A fitted model's guesses for real and hypothetical materials:

According to ML-HSE06, CaZnBr4 [Pnna] has an estimated energy gap of 5.12 eV.
According to ML-r2SCAN, YIn2N3 [Pmn21] has an optical dielectric constant calculated with r2SCAN of 7.11.
At the ML-r2SCAN+rVV10 level, a (100) slab of MgBe4Se5 [I-4] shows a γ_surf of 0.69 J/m².
According to ML-r2SCAN+rVV10 with HSE06 band edges, a cubic yttrium phosphide (100)/orthorhombic BaCu2Se2(001) stack (remark: this method failed a lab check) has an electron Schottky barrier of 1.12 eV.
According to ML-HSE06, Hf6B2Se16S [P3m1] has a high-frequency dielectric constant ε_∞ of 7.70.
At the ML-r2SCAN+rVV10 level, monolayer ZrS2 on PdBi2 shows a work of adhesion W_adh for rigid separation of 0.47 J/m².
According to ML-r2SCAN, Li2MnTaS4 [P2/m] has an estimated energy gap of 0.00 eV.
At the ML-HSE06 + SOC level, Zn0.375Cd0.625Se/In0.3125Ga0.6875As0.6875Sb0.3125 on InP(001) (remark: this method failed a lab check) shows a valence band offset E_v(Zn0.375Cd0.625Se) − E_v(In0.3125Ga0.6875As0.6875Sb0.3125) of -1.16 eV.